Compound, Space group, Functional, "ε″ (interband, 0.5 eV)"
BaAg7Al5, "Imm2, orthorhombic", ML-r²SCAN, 99
BaSr3Al4V4Pt8, "F-43m, cubic", ML-r²SCAN, 42.4
ZrSbAs, Cmcm, ML-r2SCAN+rVV10, 29.9
Mg5Zr7Cu11Sn7Pd7, "P63/mmc, hexagonal", ML-r²SCAN, 53
Sr6ZnCu3Ag2O32, "C2/c, monoclinic", ML-r²SCAN, 5.8
CuZn3Al2, "P63/mmc, hexagonal", ML-r2SCAN+rVV10, 130
LaY3Al2Ru2C2, "Cm, monoclinic", ML-r²SCAN, 50
BaMg2AgGa, "I4mm, tetragonal", ML-r²SCAN, 58
La6LuGeP3S4, "Pmm2, orthorhombic", ML-r²SCAN, 15.3
LaPt2SbAs, "P4/nmm, tetragonal", ML-r²SCAN, 55
Hg2PF6, "C2/c, monoclinic", ML-r²SCAN, 0.63
Li4MgGa2Pt, "Pmma, orthorhombic", ML-r²SCAN, 61
ZrV6Ge6, "P6/mmm, hexagonal", ML-r²SCAN, 72
Sc4NiCu2Ag, "R-3m, rhombohedral", ML-r²SCAN, 60
Ca3La4Si3Pt6Au6, P4/mmm, ML-r²SCAN, 66
Sc2In2GaSbRh8O2, "R-3m, rhombohedral", ML-r²SCAN, 37.1
Hf5InSb3, "P4bm, tetragonal", ML-r²SCAN, 59
LaLuHfCu6Pb2, "P-3m1, trigonal", ML-r²SCAN, 55
Sc3Au4La, "I4/mmm, tetragonal", ML-r²SCAN, 83
Sr2PtCu2, "P4/mbm, tetragonal", ML-r²SCAN, 36.3
Ca2ZnSn2, "C2/m, monoclinic", ML-r²SCAN, 15.7
LaTa4Cu2, "P6mm, hexagonal", ML-r²SCAN, 87
Y8V5Co3Ir14C14, "Pn-3m, cubic", ML-r²SCAN, 51
Pd5MgZn4, "R-3, rhombohedral", ML-r²SCAN, 57
Mg3Ni2Al7, R-3m, ML-r²SCAN, 94
CaTi4, "I4/mmm, tetragonal", ML-r²SCAN, 47
Ca2Ni2Zn, "Immm, orthorhombic", ML-r²SCAN, 39.2
Ta3AlB4Ru, R-3m, ML-r²SCAN, 59
Ra4TiOTe, Cmcm, ML-r2SCAN+rVV10, 21.2
Pt3In5, "Cmmm, orthorhombic", ML-r²SCAN, 58
NpCo2, Fd-3m, ML-r²SCAN, 72
Ca5Sc4Sn6Pd2, "P2/m, monoclinic", ML-r²SCAN, 32.2